cubic YGa3 intermetallic (space group Pm-3m, #221) by ML-r2SCAN -> B/G 1.77
cubic LaLu2 intermetallic (space group Fd-3m, #227) by ML-r2SCAN -> B/G 1.47
Hf7Zr8TiAs16 (space group P4mm) by ML-r2SCAN -> B/G 1.89
InCrNbO7 (space group Pca21) by ML-r2SCAN -> B/G 1.99
hexagonal Ca12Hf9Pa3Cr4N26 (space group P-6m2, #187) by ML-r2SCAN -> B/G 1.41
rhombohedral europium hafnium arsenide Eu2HfAs (space group R3m, #160) by ML-r2SCAN+rVV10 -> B/G 1.76
hexagonal Ca2SnPF3 (space group P6_3mc, #186) by ML-r2SCAN -> B/G 1.87
monoclinic Cu3Nb(SO4)4 (space group Pm, #6) by ML-r2SCAN -> B/G 1.77